## dysprosium tantalum oxide DyTaO4 [P2/c, no. 13], (100) face, from the bulk band edges
ML-DFT-r2SCAN results
remark: 4f levels left out
ionization energy: 7.61 eV

## orthorhombic Ca2Sn, antimony replacing tin (SbSn), in the growth that favours it most
ML-r²SCAN with HSE06 band edges results
remark: further charges may be stable
formation energy with Fermi level in mid gap: 0.05 eV